ML-r2SCAN+rVV10 gives P42/mnm TaO2(110) on Fm-3m Cu(100) a contact potential of -0.59 eV.
ML-DFT-r2SCAN predicts that Ba5SrAlPd12 in P-3m1 has a formation energy with spin-orbit coupling of -0.60 eV/atom.
ML-DFT-HSE06 predicts that BaCd2V2O8 in I41/acd has a reflectance below the gap of 0.107.
ML-r2SCAN+rVV10 gives Sb(0001) on Sr2TiO4(001) (K2NiF4 structure) (remark: this method failed a lab check) a contact angle of 78 degrees.
ML-DFT-r2SCAN gives triclinic Cd8OsTe14WZn3 in P-1, #2 a cohesive energy of 2.54 eV/atom.
ML-DFT-r2SCAN gives a (01-12) slab of rhombohedral O3SnSr in R-3, #148 an estimated gap at face of 3.04 eV.
ML-DFT-r2SCAN gives tetragonal Cr5Sc4Si in P4/mmm, #123 a reflectance (450 nm) of 44.9 %.
ML-DFT-r2SCAN gives tetragonal CuIn3Sc4 in P4/mmm, #123 a width of hyperbolic range of 0.000 eV.